However they are worded, all statements below give machine-learned estimates of the named method's results, not calculations or measurements. Some random noise has been added.

Turning to SiO2 (P3221) containing a single Bi atom replacing Si and the vanadium interstitial as nearest neighbours, the ML-HSE06 neutral-pair binding energy amounts to 4.75 eV.
As for the nearest-neighbour pair of the Mo interstitial and an empty W lattice site in WSe2 (P63/mmc), the pair dissociation energy (energy needed to split the neutral pair into isolated neutral defects) with ML-HSE06 comes out at 6.32 eV.
Using ML-HSE06, we find that the complex binding energy (sum of the two neutral formation energies minus that of the neutral pair) for the first-neighbour pair formed by one W atom in an interstitial position and an interstitial Ni atom in SrTiO3 (I4/mcm) is 0.78 eV.
Result for bixbyite In2O3 containing one Cl atom in an interstitial position and interstitial Mo as nearest neighbours, ML-HSE06 level, association energy (energy released on pairing, with all species neutral): about 3.18 eV.
At the ML-HSE06 level, the defect-defect binding energy for the nearest-neighbour pair of the Ni-on-Mo substitution and Cu at an interstitial site in bulk 2H-MoS2 (remark: all defects neutral) is about 1.35 eV.
If you need the pairwise binding energy for a single Sb atom replacing N next to an interstitial Cl atom in cubic BN (remark: all defects neutral), ML-HSE06 gives about 1.93 eV.
For a single Al adatom immediately neighbouring the Li-on-Te substitution in monolayer MoTe2, the defect binding energy (pair and separate parts all uncharged, positive means bound) expected from ML-HSE06 is 1.73 eV.
Next is the first-neighbour pair formed by one B atom adsorbed on the sheet and Pd at a site normally held by Mo in monolayer MoS2 (remark: all defects neutral), where ML-HSE06 puts the defect-pair binding energy at about 3.93 eV.
[ML-HSE06] The defect binding energy (pair and separate parts all uncharged, positive means bound) for zinc-blende InP containing interstitial Ni and the Mo_i defect as nearest neighbours is 1.3 eV.
Going by ML-HSE06, the pairing energy (isolated neutral defects minus neutral pair, positive if bound) for BeO with substitutional Si on the O site sitting right next to a single B atom replacing Be should be 4.1 eV.
Within the ML-HSE06 approximation, the binding energy (energy released when two neutral defects form a neutral pair) for the first-neighbour pair formed by the P-on-O substitution and a single Bi atom replacing O in polar orthorhombic HfO2 takes the value about 1.4 eV.
Within ML-HSE06, the pairing energy (isolated neutral defects minus neutral pair, positive if bound) for the nearest-neighbour configuration of an extra Pd atom between lattice sites and a single Zn interstitial in zinc-blende ZnSe comes to 1.1 eV.
In the ML-HSE06 description of substitutional Zr on the Zn site immediately neighbouring the Cr_i defect in zinc-blende ZnS (remark: all defects neutral), the defect-defect binding energy is about 1.7 eV.
